Estimated by a model fitted to DFT

| Formula | Symmetry | System | Functional | Result |
|---|---|---|---|---|
| 3C-SiC | - | O_C-Ti_Si pair | surrogate HSE06 | binding energy (positive if they attract) (between neutral defects) 1.17 eV |
| Al2O3 | R-3c | migration of interstitial Sc, corundum, charge +3 | surrogate r2SCAN | activation energy for migration 3.64 eV |